Surrogate-model predictions

- Fm-3m HfB12(111) on R-3 ZnTiO3(0001): ML-estimated r²SCAN+rVV10 (remark: this method failed a lab check: work of separation) work of separation 1.41 J/m²
- Cmcm YGe3(010) covered by Fm-3m Cu(100): ML-estimated r²SCAN+rVV10 work of separation 2.69 J/m²